Machine-learning estimates, not calculations

According to surrogate r2SCAN+rVV10, Pmmn RuB2(110) on F-43m AlAs(110) (remark: this method failed a lab check: work of separation) has a separation work of 2.14 J/m^2.